Neural-network predictions for real and hypothetical materials:

amorphous SiO2/HfO2 with an oxide layer of 75% Na and 25% Mg; ML-r²SCAN (remark: a learned potential made the glass; this method failed a lab check; the HfO2 is largely crystalline); change in threshold voltage -1.325 V
(Sr,Pb)O$_{x}$-inserted amorphous SiO$_{2}$/HfO$_{2}$ (inserted cations: 75% Sr, 25% Pb); ML-r²SCAN (remark: a learned potential made the glass; this method failed a lab check; the HfO2 is largely crystalline); change in threshold voltage -1.155 V